These calculated values have been blurred a little, so none is exact

approximate r2SCAN gives the +2 state of S(i) in Al2O3 (corundum) a long-range migration barrier (in all three dimensions) of 2.52 eV.

approximate r2SCAN predicts that interstitial He atoms [0] in zinc-blende AlAs has an activation energy for migration (in all three dimensions) of 1.08 eV.

approximate r2SCAN predicts that In migration by the interstitial mechanism in BN [F-43m] (zinc-blende, charge +1) has a migration barrier (in all three dimensions) of 6.29 eV.

approximate r2SCAN predicts that Mo migration by the vacancy mechanism in TiN [Fm-3m] (rock-salt, on Ti's site, paired with a vacancy of Ti) (remark: The test that the top is a first-order saddle didn't settle) has a migration energy (in all three dimensions) of 3.85 eV.

approximate HSE06 predicts that vanadium hopping between interstitial positions in hexagonal La2O3 [P-3m1] (q = +2, unpaired electrons: 3) (remark: The lowest form's or the saddle's largest moves, in the smaller cell and then in HSE06, add up to over 0.8 Å, so HSE06's value is less sure) has a migration barrier (within the (0 0 1) plane) of 1.87 eV.

approximate r2SCAN gives interstitial K atoms in the +1 charge state in ZnSe (zinc-blende) a long-range migration barrier (in all three dimensions) of 0.05 eV.

approximate r2SCAN predicts that N migration by the interstitial mechanism in ZnTe [F-43m] (zinc-blende, charge -1) (remark: The final single points moved r2SCAN's barrier by +0.13 eV, so it depends on the k-points, or on which electronic state a run finds) has a migration barrier (in all three dimensions) of 1.13 eV.

approximate r2SCAN predicts that Ga_int^+1 in YOF (rhombohedral) has an activation energy for migration (within the (0 0 1) plane) of 1.84 eV.

approximate r2SCAN gives interstitial S atoms [0] in α-quartz SiO2 an energy barrier for diffusion (excluding formation) (along [0 0 1]) of 0.84 eV.

approximate HSE06 predicts that migration of interstitial Ge in Ga2O3 [C2/m] (β-phase, charge +2) has a migration enthalpy (along [0 1 0]) of 1.19 eV.

approximate r2SCAN gives Mo_int carrying total charge +2 in fluorite CaF2 (remark: r2SCAN's barrier changed by -0.50 eV from the smaller supercell to the larger, so it may not be converged in the cell's size; The program warned of excitonic_instability at the lowest form or on the highest hop, so an electronic state may not be the lowest; At the highest saddle the closed shell isn't the lowest electronic state; If the spin changes on the way, to 2 unpaired electrons, the barrier in r2SCAN in the smaller cell could be as low as 3.77 eV; If the spin changes on the way, to 4 unpaired electrons, the barrier in r2SCAN could be as low as 2.74 eV; If the spin changes on the way, to 4 unpaired electrons, the barrier in HSE06 could be as low as 2.74 eV) a migration barrier (in all three dimensions) of 4.05 eV.

approximate r2SCAN predicts that P on interstitial sites with charge +1 in zinc-blende GaAs has a diffusion barrier (in all three dimensions) of 0.22 eV.

approximate r2SCAN gives Zn atom at an interstitial site carrying total charge +2 in bulk 2H-WSe2 a rate-limiting migration barrier (within the (0 0 1) plane) of 1 eV.

approximate r2SCAN predicts that interstitial Zn [0] in HfSiO4 (zircon-type) has a migration enthalpy (along [0 0 1]) of 0.13 eV.

approximate r2SCAN predicts that Sb(i) [+3] in SiC (4H) has a diffusion barrier (within the (0 0 1) plane) of 4.11 eV.

approximate HSE06 gives interstitial Cl atoms, q = -1 in LaAlO3 [R-3c] (rhombohedral) (remark: The lowest form's or the saddle's largest moves, in the smaller cell and then in HSE06, add up to over 0.8 Å, so HSE06's value is less sure) a migration barrier (in all three dimensions) of 1.33 eV.

approximate HSE06 predicts that diffusing He interstitials, q = 0 in GeO2 [P42/mnm] (rutile) has a diffusion barrier (along [0 0 1]) of 0.25 eV.

approximate HSE06 gives C(i), q = +2 in wurtzite AlN a migration energy (within the (0 0 1) plane) of 1.41 eV.

approximate r2SCAN predicts that diffusing B interstitials in charge state +1 in Si3N4 (β-phase) has a diffusion barrier (along [0 0 1]) of 0.72 eV.